Task: estimate the ML-r2SCAN+rVV10 result for Co(0001) in contact with Pd2Si(10−11).
Answer: spacing 1.79 Å

Task: estimate the ML-r2SCAN+rVV10 result for Ga(010) in contact with tetragonal zirconia-type HfO2(101).
Answer: spacing 1.74 Å

Task: estimate the ML-r2SCAN+rVV10 result for Sr(111) on SiO2(101) (α-cristobalite structure).
Answer: spacing 2.37 Å

Q: What does ML-r2SCAN+rVV10 give for Cu(001) in contact with W5Si3(101)?
A: The spacing is 1.74 Å.

Q: What does ML-r2SCAN+rVV10 give for TiN(001) in contact with Cu2O(111)?
A: The spacing is 1.86 Å.

Task: estimate the ML-r2SCAN+rVV10 result for Ni(001) in contact with IrO2(100).
Answer: spacing 1.39 Å

Q: What does ML-r2SCAN+rVV10 give for Cu(111) in contact with BeO(11−20)?
A: The spacing is 2.34 Å.

Task: estimate the ML-r2SCAN+rVV10 result for AgMg(110) on Sn-ended SrSnO3(010) (orthorhombic perovskite structure).
Answer: spacing 1.70 Å

Task: estimate the ML-r2SCAN+rVV10 result for AgMg(110) in contact with TiB(101).
Answer: spacing 1.80 Å

Q: What does ML-r2SCAN+rVV10 give for Ti(0001) in contact with MgAl2O4(001)?
A: The spacing is 1.80 Å.

Q: What does ML-r2SCAN+rVV10 give for Na(110) in contact with Al-terminated Nb2AlC(0001)?
A: The spacing is 2.67 Å.

Q: What does ML-r2SCAN+rVV10 give for In(101) in contact with corundum-type Ga2O3(0001)?
A: The spacing is 2.13 Å.

Q: What does ML-r2SCAN+rVV10 give for Cr(110) on Ti5Si3(10−10) (Mn5Si3 structure)?
A: The spacing is 1.98 Å.

Q: What does ML-r2SCAN+rVV10 give for TiN(001) in contact with CoO-terminated PtCoO2(01−11)?
A: The spacing is 1.88 Å.

Q: What does ML-r2SCAN+rVV10 give for Ru(0001) on BeAl2O4(101) (olivine structure)?
A: The spacing is 1.69 Å.

Q: What does ML-r2SCAN+rVV10 give for Sc(0001) in contact with Ca-terminated CaZrO3(010)?
A: The spacing is 2.26 Å.

Q: What does ML-r2SCAN+rVV10 give for CuAu(101) on Sc2O3(110) (bixbyite structure)?
A: The spacing is 2.11 Å.

Q: What does ML-r2SCAN+rVV10 give for Cr(110) in contact with TiO2-terminated SrTiO3(001)?
A: The spacing is 1.50 Å.

Task: estimate the ML-r2SCAN+rVV10 result for Nb(110) in contact with Mg-terminated KMgF3(001).
Answer: spacing 2.50 Å

Q: What does ML-r2SCAN+rVV10 give for TiN(001) in contact with CaO(110)?
A: The spacing is 2.24 Å.

Q: What does ML-r2SCAN+rVV10 give for Pd(001) in contact with HfC(110)?
A: The spacing is 1.84 Å.

Q: What does ML-r2SCAN+rVV10 give for Ta(110) on RuO2(101) (rutile structure)?
A: The spacing is 1.12 Å.

Task: estimate the ML-r2SCAN+rVV10 result for Cu3Au(111) in contact with BAs(110).
Answer: spacing 1.95 Å

Q: What does ML-r2SCAN+rVV10 give for Tl(0001) in contact with KCl(001)?
A: The spacing is 3.55 Å.

Task: estimate the ML-r2SCAN+rVV10 result for Ir(001) on YB6(111) (calcium hexaboride structure).
Answer: spacing 1.54 Å

Q: What does ML-r2SCAN+rVV10 give for Nb(110) in contact with CaTiO3(001)?
A: The spacing is 1.36 Å.

Task: estimate the ML-r2SCAN+rVV10 result for Pb(111) in contact with Ta2B(101).
Answer: spacing 2.04 Å

Task: estimate the ML-r2SCAN+rVV10 result for Tl(0001) on VB(101) (CrB structure).
Answer: spacing 2.13 Å

Task: estimate the ML-r2SCAN+rVV10 result for Pt(001) on NaTaO3(001) (orthorhombic perovskite structure).
Answer: spacing 1.86 Å

Q: What does ML-r2SCAN+rVV10 give for Na(110) on Sr-ended SrZrO3(010) (orthorhombic perovskite structure)?
A: The spacing is 2.70 Å.

Task: estimate the ML-r2SCAN+rVV10 result for Al(001) in contact with NiGe(111).
Answer: spacing 1.71 Å

Q: What does ML-r2SCAN+rVV10 give for Ca(111) in contact with CaO(110)?
A: The spacing is 2.24 Å.